Machine-learning estimates, not calculations

Compound  Functional  Remark  Result
InSe(0001) (P6_3/mmc)/KN3(100) (I4/mcm)  estimated r²SCAN+rVV10  -  work per unit area to separate the interface into two free surfaces 0.22 J/m²
Ca(001) on Sc2O3(110) (bixbyite structure)  estimated r²SCAN+rVV10  this method failed a lab check: a work of adhesion's change between two substrates  reversible work per unit area to separate the interface into two free surfaces 1.2 J/m²
Fm-3m Pt(100) on P63/mmc Hf3Al3C5(0001)  estimated r²SCAN+rVV10  -  work per unit area to separate the interface into two free surfaces 5.11 J/m²
Th3Sb4(110) (I-43d)/YPtSb(110) (F-43m)  estimated r²SCAN+rVV10  -  work per unit area to separate the interface into two free surfaces 1.72 J/m²
Al(111) on Ti-terminated Ti3SiC2(0001)  estimated r²SCAN+rVV10  this method has passed no lab check, and failed one on pairs that react  reversible work per unit area to separate the interface into two free surfaces 3.69 J/m²
V3B4(112) (Immm)/SrAgP(10-10) (P6_3/mmc)  estimated r²SCAN+rVV10  this method failed a lab check: work of separation  work per unit area to separate the interface into two free surfaces 1.02 J/m²
Co(110) (Fm-3m)/ZrO2(100) (Pca2_1)  estimated r²SCAN+rVV10  this method failed a lab check: work of separation  work per unit area to separate the interface into two free surfaces 1.59 J/m²
LaGaO3(100) (Pnma)/GaN(110) (F-43m)  estimated r²SCAN+rVV10  -  work per unit area to separate the interface into two free surfaces 2.45 J/m²
Fm-3m CoSi2(110) on Pm-3n Cr3Si(110)  estimated r²SCAN+rVV10  -  work per unit area to separate the interface into two free surfaces 5.21 J/m²
Hf2Ge(101) (I4/mcm)/MgGeAs2(110) (I-42d)  estimated r²SCAN+rVV10  this method failed a lab check: work of separation  work per unit area to separate the interface into two free surfaces 1.85 J/m²
Ag(001) on Ta2C(01−11)  estimated r²SCAN+rVV10  this method has passed no lab check, and failed one on pairs that react  reversible work per unit area to separate the interface into two free surfaces 2.58 J/m²
CdO(100) (Fm-3m)/BeS(100) (F-43m)  estimated r²SCAN+rVV10  -  work per unit area to separate the interface into two free surfaces 1.96 J/m²